According to ML-r2SCAN, Zn and Au on each other's sites in ScZn4Au [P42/nnm] (charge: 0) has an energy required to interchange two atoms on nearby lattice sites of 0.11 eV. At the ML-r2SCAN level, orthorhombic Ce2Ni5Cu5 [Pmmm] shows an E_f of -0.23 eV atom⁻¹. According to ML-r2SCAN with hybrid band edges, the a-Al0.6Y0.4O1.5/Si interface (remark: a learned potential made the glass; this method failed a lab check) has a CBO (Al0.6Y0.4O1.5 minus Si) of 1.70 eV. At the ML-r2SCAN level, YAu on Ge(100) shows an interfacial energy per unit area (γ_int) of -0.14 J/m^2. According to ML-PBEsol with spin–orbit coupling, Zr5FeSb3 [P63/mcm] has a room-temperature resistivity of 90 micro-ohm cm. At the ML-r2SCAN level, crystalline Zr3Tc on a-Al2O3, with 4.5 interfacial O atoms per nm² (remark: a learned potential made the glass; this method failed a lab check) shows an effective work function (EWF) of 3.52 eV. At the ML-r2SCAN+rVV10 level, cubic MnSe(100) on top of tetragonal PbTiO3(100) (remark: this method failed a lab check) shows a work of separation W_sep of 1.30 J/m^2. At the ML model of a dielectric-dependent hybrid with spin–orbit coupling level, the β-Al1.5In0.25Ga0.25O3/β-AlGa0.5In0.5O3 heterojunction grown on β-Ga2O3(−201) (remark: this method failed a lab check) shows a conduction band offset of β-AlIn0.5Ga0.5O3 with respect to β-Al1.5In0.25Ga0.25O3 of -0.71 eV. According to ML-r2SCAN+rVV10, monolayer h-BN on In(101) has an unrelaxed W_sep of 0.30 J/m^2. According to ML-r2SCAN+rVV10, the (110) monoclinic La6Ge3TeSe2 surface [C2/m] has a specific surface energy of 0.98 J/m^2. According to ML-r2SCAN+rVV10, amorphous (Ga2O3)0.418(ZnO)0.582 (remark: a learned potential made the glass) has an elastic modulus of 100 GPa. At the ML-r2SCAN, averaged at 300 K, over all directions level, hexagonal Ca3Mg3N4 [P61] shows a ⟨mh*⟩ of 3.7 m0.